Approximate values from a learned model for materials that may not exist.

We ran ML-DFT (r2SCAN) on Mn4Pt10InAs in P2/m and found that its net spin moment is 0.001 Bohr magnetons per atom.